| formula | space group | system | functional | remark | result |
|---|---|---|---|---|---|
| Cu2In2TeS3 | C2, monoclinic | Te-site vacancy, at the defect's most favorable μ limit | ML-r2SCAN with HSE06 band edges | further charges may be stable | formation energy in the 0 charge state with the Fermi level at the valence band maximum 1.23 eV |
| Ta3N4Ge2 | P-62m, hexagonal | - | ML-r²SCAN | - | average sound velocity 3.30 km s⁻¹ |